Rough figures, taken from calculations and perturbed at random

- monoclinic HfO2, Nb-on-Hf substitution neighboring a Sc-on-Hf substitution: approximate HSE06 binding energy of the complex (energy cost of separating the pair) for neutral pair from neutral constituents 3.2 eV
- α-Al2O3 in R-3c, F-on-O substitution neighboring a missing O atom: approximate HSE06 acceptor level (0/-) above Ev 7.23 eV
- GaN, O-on-N substitution neighboring an O-on-N substitution: approximate HSE06 binding energy of the complex (energy cost of separating the pair) for neutral pair from neutral constituents -0.52 eV
- 3C-SiC, migration of the Mo interstitial, q=+1, unpaired electrons: 1: approximate r²SCAN three-dimensional migration energy 1.53 eV
- monoclinic ZrO2 in P21/c, Ta on Zr's site next to interstitial H: approximate HSE06 binding energy of the complex (energy cost of separating the pair) for EF at midgap -0.17 eV